Neural-network predictions for known or invented materials (not calculations)

ML-r2SCAN gives Ca on GaN(0001) an interfacial energy γ of -0.08 J m-2.